Predictions of a model fitted to DFT for known or invented materials (not first-principles results).

When orthorhombic Ge2ON2(010) on top of cubic BN(110) is calculated with ML-r2SCAN+rVV10 (remark: this method failed a lab check), the work of separation is 1.43 J/m².

We ran ML-r2SCAN+rVV10 on cubic K2Se(110) on top of tetragonal BaTiO3(110) (remark: this method failed a lab check) and found that its work of separation is 0.83 J/m².

We ran ML-r2SCAN+rVV10 on cubic ZrRh3(110) on top of cubic AlP(110) (remark: this method failed a lab check) and found that its work of separation is 3.63 J/m².

We ran ML-r2SCAN+rVV10 on orthorhombic P(010) on top of orthorhombic Fe3Al2Si4(010) (remark: this method failed a lab check) and found that its work of separation is 1.73 J/m².

We ran ML-r2SCAN+rVV10 on hexagonal Ti3SiC2(0001) on top of orthorhombic InSbS3(001) (remark: this method failed a lab check) and found that its work of separation is 3.51 J/m².

We ran ML-r2SCAN+rVV10 on tetragonal La2BiO2(103) on top of tetragonal CuInSe2(110) (remark: this method failed a lab check) and found that its work of separation is 0.82 J/m².

We ran ML-r2SCAN+rVV10 on hexagonal Hf2S(0001) on top of 6H SiC(10-10) (remark: this method failed a lab check) and found that its work of separation is 4.90 J/m².

When tetragonal Nb5Si3(100) on top of orthorhombic PbZrO3(001) is calculated with ML-r2SCAN+rVV10 (remark: this method failed a lab check), the work of separation is 2.34 J/m².

We ran ML-r2SCAN+rVV10 on Fm-3m VH2(111) on F-43m AgI(110) (remark: this method failed a lab check) and found that its work of separation is 0.44 J/m².

We ran ML-r2SCAN+rVV10 on hexagonal Ti3Al(0001) on top of cubic BAs(111)B, lattice match 2 (remark: this method failed a lab check) and found that its work of separation is 3.48 J/m².

When hexagonal BN(0001) on top of tetragonal ZrO2(100) is calculated with ML-r2SCAN+rVV10 (remark: this method failed a lab check), the work of separation is 0.49 J/m².

We ran ML-r2SCAN+rVV10 on cubic NaCl(110) on top of cubic AlSb(110), lattice match 2 (remark: this method failed a lab check) and found that its work of separation is 0.58 J/m².

When cubic Cs2ZrCl6(110) on top of TiO2(110) [P42/mnm] is calculated with ML-r2SCAN+rVV10 (remark: this method failed a lab check), the work of separation is 0.30 J/m².

When cubic Ca3PN(100) on top of orthorhombic Ag3PS4(110) is calculated with ML-r2SCAN+rVV10 (remark: this method failed a lab check), the work of separation is 1.48 J/m².

When orthorhombic Ir2Si(001) on top of tetragonal Pb2ZrTiO6(110) [perovskite (100)] is calculated with ML-r2SCAN+rVV10 (remark: this method failed a lab check), the work of separation is 1.73 J/m².

We ran ML-r2SCAN+rVV10 on cubic ThN(100) on top of orthorhombic InGaN2(100) [wurtzite (11-20)] (remark: this method failed a lab check) and found that its work of separation is 2.53 J/m².

We ran ML-r2SCAN+rVV10 on R-3 BiI3(0001) on Pnma YCuS2(101) (remark: this method failed a lab check) and found that its work of separation is 0.30 J/m².

When R-3m KLuS2(10-14) on R-3c AlF3(01-12) is calculated with ML-r2SCAN+rVV10 (remark: this method failed a lab check), the work of separation is 0.57 J/m².

When monoclinic InTaO4(010) on top of orthorhombic Li2PdO2(011) is calculated with ML-r2SCAN+rVV10 (remark: this method failed a lab check), the work of separation is 1.39 J/m².

We ran ML-r2SCAN+rVV10 on rhombohedral Zr3O(10-11) on top of tetragonal PbTiO3(100) (remark: this method failed a lab check) and found that its work of separation is 3.10 J/m².

We ran ML-r2SCAN+rVV10 on cubic YPtSb(110) on top of TaN(10-10) [P-62m] (remark: this method failed a lab check) and found that its work of separation is 2.81 J/m².

When orthorhombic NiGe(001) on top of tetragonal SnO2(100) is calculated with ML-r2SCAN+rVV10 (remark: this method failed a lab check), the work of separation is 1.44 J/m².

When Pm-3m YAg(110) on F-43m CuCl(110) is calculated with ML-r2SCAN+rVV10 (remark: this method failed a lab check), the work of separation is 1.93 J/m².

When Pm-3m TmAu(100) on P63/mmc Zr3Al3C5(0001) is calculated with ML-r2SCAN+rVV10 (remark: this method failed a lab check), the work of separation is 2.67 J/m².